Output of a DFT surrogate for possibly hypothetical materials

compound & method & remark & formation energy relative to the pure elements [eV per atom] \\
\hline
a-Mg0.44Ta0.34Ge0.22O1.73 & ML-r2SCAN+rVV10 & a learned potential made the glass & -2.7 \\
W0.86B0.14 metallic glass & ML-DFT-r2SCAN & a learned potential made the glass & 0.3 \\